NbCrInO7 in P-3, trigonal was studied in ML-r2SCANh, where its optical permittivity ε_opt equals 4.1.